Machine-learning estimates, not calculations

Migration of interstitial Sb in BeO [P63mc] (wurtzite, charge -1) was studied in ML-r2SCAN, where its migration enthalpy equals 1.33 eV.